Within ML-r2SCAN, Ta$_{3}$VZn$_{2}$Te$_{4}$O$_{20}$ (P$\bar{6}$) (remark: without LO-TO splitting) is found to have an ω$_{max}$(Γ) of 951 cm⁻¹.
The (101) surface plane of Sr$_{8}$MgAu$_{2}$ (C2/m) was studied in ML-r2SCAN, where its ΔE_NH$_{3}$* (r2SCAN) equals -0.79 eV.